Estimates, from a fitted model

Table. ML-estimated bulk modulus [GPa].
Be₄Ge₂O₇(OH)₂ is 78
N2ClO5 is 10.0
Ge₂CS is 39.4
Tm₂SiAs is 89
Pr₀.₅₃Gd₀.₄₇Si₂ is 87
MnAl1.6Cr0.4O4 is 202
Na₃AuO is 35.1
BaRu₂Se₄O₁₂ is 42.3
Sr3P2S8 is 38.4
Os₀.₅₈Cr₁.₄₂Sb₂₀.₂ is 51
ZrSnO₄ is 199
Mn₂Be₃Al₂Ge₆O₂₂ is 142
Tb₃In₅O₁₂ is 162
MnNi₁.₀₁Cu₀.₉₉Sb is 103
Ge₅STe₄ is 37.0
Lu₂Nb₂O₇ is 180
Ca₀.₉₈Fe₀.₀₂OsO₃ is 185
TlPt2Se2 is 49.7
Tb₂Ru₂O₇ is 197
Li4SeBr2O4 is 28.8
Gd₄Ti₄MnSeO₁₇ is 150
RbZnF₄ is 39.6
As12Se is 32.1
LaMn2Al10 (space group Cmcm) is 96